Predictions of a model fitted to DFT (not calculations)

| Formula | Symmetry | Theory | Formation energy [eV/atom] |
|---|---|---|---|
| triclinic La$_2$Zr$_2$CN$_3$ | P1 | ML-r2SCAN | -1.5 |
| monoclinic Zr$_9$Fe$_8$Co$_4$Si$_{14}$ | C2/m | ML-r2SCAN | -0.7 |